Estimated by a model fitted to DFT

PdCu3(100)/Cu(110) by ML-r²SCAN+rVV10 -> interface separation energy 3.28 J/m2
Pm-3m YAg(111) on C2/c LaNbO4(010) by ML-r²SCAN+rVV10 (remark: this method failed a lab check: work of separation) -> interface separation energy 1.33 J/m2